Estimated by a model fitted to DFT

R-3m NiCl2(0001) on Fm-3m Na2S(111)
functional: estimated r²SCAN+rVV10
work of separation: 0.25 J/m²